Surrogate-model predictions

Within estimated r2SCAN+rVV10, Immm Nb₃B₄ (101) deposited on P6₃/mcm Zr₅Al₃C (101̄0) is found to have a work of separation of 4.3 J/m².
Within estimated r2SCAN+rVV10, I4/mcm RbN₃ (112) deposited on Fm3̄m GeTe (100) is found to have a work of separation of 0.3 J/m².